Rough figures, taken from calculations and perturbed at random

- alpha-Al2O3 [R-3c], single Al vacancy in the first coordination shell of C on the Al sublattice: approximate HSE06 location of ε(+3/+2) above the valence band edge 0.27 eV